| formula | space group | system | functional | energy required to interchange two atoms on nearby lattice sites [eV] |
|---|---|---|---|---|
| YZnGa | #194 | Ga and Zn on each other's sites, charge: 0 | ML-r2SCAN meta-GGA | 0.21 |
| CsPr(CO3)2 | #2 | O and Pr on each other's sites, charge: 0 | ML-r2SCAN meta-GGA | 8.74 |
| ruthenium monoarsenide (RuAs) | #62 | Ru and As on each other's sites, charge: 0 | ML-r2SCAN meta-GGA | 3.61 |
| Bi4SiTe7 | Amm2 | Bi and Te on each other's sites, charge: 0 | ML-r2SCAN meta-GGA | 0.29 |
| Zn2Ti3O8 | #36 | Zn and Ti on each other's sites, charge: 0 | ML-r2SCAN meta-GGA | 0.57 |
| Ba3Mg2In3Ga4 | #123 | Ga and Ba on each other's sites, charge: 0 | ML-r2SCAN meta-GGA | 2.23 |
| YCu3Ge2TeSe4 | #121 | Cu and Ge on each other's sites, charge: 0 | ML-r2SCAN meta-GGA | 0.78 |
| ordered ZnSe0.5S0.5 | #156 | S and Se on each other's sites, charge: 0 | ML-r2SCAN meta-GGA | -0.11 |